# Output of a DFT surrogate for real and hypothetical materials (not calculations)

Within ML-r2SCAN+rVV10, non-crystalline (HfO2)0.598(ZrO2)0.32(La2O3)0.031(SiO2)0.052 (remark: a learned potential made the glass) is found to have a ρ of 7.70 g/cm³.
CoCu2O2 in I41/amd, #141 was studied in ML-r2SCAN, where its hole effective mass mp* equals 2.16 m_e.